Sr3Al2P4 [Pnnm], interstitial P by ML-DFT-HSE06 (remark: further charges may be stable) → (0/−1) defect level above the top of the valence band 0.9 eV
orthorhombic Cu2ZnSiS4(010)/cubic Si(100) interface by ML-r2SCAN+rVV10 with HSE06 band edges → valence-band edge of Cu2ZnSiS4 above that of Si -0.9 eV
CsFeS2 [Immm, #71] by ML-r2SCAN+rVV10 and HSE06 → ε_inf 4.4
Si0.65625Ge0.28125Sn0.0625/Si0.75Ge0.25 on Si0.5Ge0.5(001) by ML-HSE06 + SOC (remark: this method failed a lab check) → conduction-band edge of Si0.75Ge0.25 above that of Si0.65625Ge0.28125Sn0.0625 -0.2 eV
amorphous Al71B20Si9 oxynitride with 49% N by ML-DFT-r2SCAN (remark: a learned potential made the glass) → ε_s 9
cubic KCl(100)/cubic SrTiO3(110) interface, coincidence cell 2 by ML-r2SCAN+rVV10 with HSE06 band edges → valence-band edge of KCl above that of SrTiO3 -0.9 eV
AlIn8Pt23 [P63mc] by ML-DFT-r2SCAN (remark: without LO-TO splitting) → highest-frequency Γ mode without LO–TO splitting 248 cm⁻¹
YMoBa2 [P63/mmc, #194], (10-10) surface by ML-DFT-r2SCAN → surface energy per unit area 0.4 J/m^2
WFe3Ni12 [P4/mmm, #123] by ML-DFT-r2SCAN → predicted energy gap 0.0 eV
Rb2Mg2BrCl5 [P4/mmm, #123] by ML-r2SCAN+rVV10 → compression modulus 34 GPa
junction between In0.5625Al0.4375As0.875Sb0.125 and In0.0625Ga0.9375Sb, pseudomorphic on ZnTe(001) by ML-HSE06 + SOC (remark: this method failed a lab check) → valence-band edge of In0.5625Al0.4375As0.875Sb0.125 above that of In0.0625Ga0.9375Sb -0.7 eV
glassy Si/Sn-doped ZnO (17 cation % Si and 7 cation % Sn) by ML-r2SCAN+rVV10 (remark: a learned potential made the glass) → elastic modulus (E) 92 GPa
Ru7Sc4S4 [C2/m], (001) surface by ML-BEEF-vdW, on RPBE's structures → H adsorption energy (BEEF-vdW) -0.5 eV
monolayer MoSi2N4 on Pt3Sn(111) by ML-r2SCAN+rVV10 → rigid work of separation 0.5 J/m^2
glassy arsenic-tellurium-sulfur (39 at.% As, 34 at.% Te and 27 at.% S) by ML-r2SCAN with HSE06's shift (remark: a learned potential made the glass; this method failed a lab check) → predicted optical band gap E_g from the Tauc plot 1.0 eV
glassy Al-Ta-Mg-Si-O (cation ratio Al:Ta:Mg:Si = 46:22:19:13) by an ML model of a learned potential → mass density 4.3 g/cm^3